Surrogate-model predictions

According to ML-predicted r2SCAN+rVV10, P63/mmc V2GaC(0001) on C2/m Hf2Te(001) has an ideal work of separation of 2.71 J/m^2. According to ML-predicted r2SCAN+rVV10, the Pm-3m CoAl(110)/Pm-3m TmAu(110) interface has an ideal work of separation of 3.02 J/m^2.